Machine-learning estimates, not calculations

Crystal & Symmetry & System & Theory & Remark & Result \\
\hline
GaN & P63mc & migration of interstitial chromium, wurtzite, charge +1 & estimated HSE06 & - & diffusion barrier 1.46 eV \\
4H-SiC & - & Sb on the Si sublattice directly beside the Re-on-Si substitution & ML-estimated HSE06 & shallow levels aren't counted & +1/0 thermodynamic level (from VBM) 2.25 eV \\
HfO2 & Pca21 & complex of nitrogen replacing an oxygen atom and substitutional phosphorus on the hafnium sublattice & estimated HSE06 & shallow levels aren't counted & thermodynamic -2/-4 level above the valence band 5.4 eV \\
α-quartz SiO2 & - & nearest-neighbor pair of a Cu interstitial and a B_Si substitution & ML-estimated HSE06 & shallow levels aren't counted & transition level for 0/-2 relative to the VBM 6.86 eV \\